Estimates for ideal, clean interfaces

## tetragonal CuMnAs (001)/orthorhombic TaB (111) junction
ML-estimated r2SCAN+rVV10 results
interface separation energy: 3.76 J m-2

## Pm-3m ThRh3(111) on Cmcm V2B3(010)
ML-estimated r2SCAN+rVV10 results
interface separation energy: 4.33 J m-2

## tetragonal W5Si3 (101)/hexagonal SrAg5 (10-10) junction
ML-estimated r2SCAN+rVV10 results
interface separation energy: 2.3 J m-2

## Fm-3m Au(100) on I-42d AgGaSe2(103)
ML-estimated r2SCAN+rVV10 results
remark: this method failed a lab check: work of separation
interface separation energy: 1.22 J m-2

## Pm-3m Ni3Ge(111) on Fm-3m PbSe(111)
ML-estimated r2SCAN+rVV10 results
remark: this method failed a lab check: work of separation
interface separation energy: 1.05 J m-2

## Pm-3m LaCd(110) on P4/nmm TmOI(001)
ML-estimated r2SCAN+rVV10 results
remark: this method failed a lab check: work of separation
interface separation energy: 0.87 J m-2

## cubic TiN (100)/cubic Si (110) junction
ML-estimated r2SCAN+rVV10 results
remark: this method failed a lab check: work of separation
interface separation energy: 1.45 J m-2

## P-31m Ta2N(10-10) on P6/mmm YCo5(10-10)
ML-estimated r2SCAN+rVV10 results
interface separation energy: 4.39 J m-2

## monoclinic Nb6C5 (021)/cubic CsF (100) junction
ML-estimated r2SCAN+rVV10 results
remark: this method failed a lab check: work of separation
interface separation energy: 0.91 J m-2

## orthorhombic Ni3B (010)/orthorhombic NiSi (011) junction
ML-estimated r2SCAN+rVV10 results
interface separation energy: 4.33 J m-2

## cubic LiGa (100)/cubic CdS (100) junction
ML-estimated r2SCAN+rVV10 results
remark: this method failed a lab check: work of separation
interface separation energy: 1.48 J m-2

## cubic SrF2 (110)/cubic AlAs (100) junction
ML-estimated r2SCAN+rVV10 results
interface separation energy: 0.8 J m-2

## cubic TbTe (100)/hexagonal Cd (10-10) junction
ML-estimated r2SCAN+rVV10 results
interface separation energy: 0.81 J m-2

## R-3m Bi(01-12) on Pm-3m YPd3(111)
ML-estimated r2SCAN+rVV10 results
interface separation energy: 1.88 J m-2

## hexagonal NbB2 (10-11)/tetragonal TaRu (101) junction
ML-estimated r2SCAN+rVV10 results
interface separation energy: 4.27 J m-2

## Pm-3m TiTc(100) on Pm-3m LaPb3(100)
ML-estimated r2SCAN+rVV10 results
interface separation energy: 2.68 J m-2